Q: What does ML-r2SCAN with HSE06's shift give for melt-quenched amorphous GeSiAsSe (atomic ratio Ge:Si:As:Se = 16:17:9:58) (remark: a learned potential made the glass; this method failed a lab check)?
A: The estimated Tauc gap is 1.73 eV.

Task: estimate the ML-r2SCAN with HSE06 band edges result for TiAl2 on 6H-SiC(000-1) (remark: this method failed a lab check).
Answer: electron barrier 1.39 eV

Q: What does ML-DFT (r2SCAN) give for Ba2Tl (Pmmn)?
A: The plasma frequency is 1.61 eV.

Q: What does ML-r2SCAN+rVV10 give for melt-quenched amorphous SiN:H (82 at.% Si, 11 at.% N and 7 at.% H, density 2.297 g/cm³) (remark: a learned potential made the glass)?
A: The formation energy is 0.07 eV/atom.

Q: What does ML-r2SCAN+rVV10 give for amorphous Ta60Ge40 oxide (remark: a learned potential made the glass)?
A: The formation energy is -2.54 eV/atom.

Q: What does ML-r2SCAN and r2SCAN+rVV10 give for SSeSi2 (R3m)?
A: The static dielectric constant is 8.9.

Task: estimate the ML model of the study of a defect (r2SCAN+rVV10, against HSE06's band edges) result for interstitial H in La3Cu3Bi4 (I-43d) (remark: further charges may be stable).
Answer: defect's formation energy in mid-gap, under the growth that favours it 1.35 eV

Q: What does ML-r2SCAN+D3 give for melt-quenched amorphous GaSbTeSe (atomic ratio Ga:Sb:Te:Se = 18:6:59:17) (remark: a learned potential made the glass)?
A: The formation energy is -0.15 eV/atom.

Task: estimate the ML-r2SCAN with HSE06 band edges result for Al on the Si site (Al_Si) in AgCdCuS4Si (I-4) (remark: further charges may be stable).
Answer: transition level above valence band (0/-1) 0.23 eV

Task: estimate the ML-r2SCAN+rVV10 result for a neutral vacant S site (Va_S) in InMo4S8W2 (R3) (S-rich).
Answer: formation energy 3.24 eV

Q: What does ML-DFT (r2SCAN) give for Ba3HfHgNi2Pd9 (Cm)?
A: The shear modulus is 30.2 GPa.

Task: estimate the ML-DFT (r2SCAN) result for N2Si6Ti (C222).
Answer: formation energy -0.50 eV/atom

Q: What does ML-r2SCAN+rVV10 give for melt-quenched amorphous Hf18.7Ti8.3La7.6O65.4 (remark: a learned potential made the glass)?
A: The density is 7.46 g/cm³.

Task: estimate the ML-DFT (r2SCAN) result for the (0001) surface of Sc3ZrNbSnB8Bi (P3m1).
Answer: surface energy 0.15 J/m2

Q: What does ML-r2SCAN+rVV10 with HSE06 band edges give for Sn(101)/Bi2Te3 monolayer (remark: this method failed a lab check)?
A: The electron barrier is -0.65 eV.

Q: What does ML-DFT (r2SCAN) give for the NbCr2/Ge(001) interface?
A: The interface energy is 0.70 J/m².